Machine-learning estimates, not calculations

Crystal & Space group & System & Method & Remark & Result \\
\hline
ferroelectric orthorhombic hafnia & - & complex formed by Mn in an interstitial position and vanadium in an interstitial position & ML-estimated HSE06 & shallow levels aren't counted & charge-state transition level (-1/-2) under the CBM 1.11 eV \\
ordered Hf0.5Zr0.5O2 & Pc & B_Zr-Ta_Hf, ordered arrangement of the alloy atoms & surrogate HSE06 & shallow levels aren't counted & charge-state transition level (+1/0) referenced to the VBM 0.94 eV \\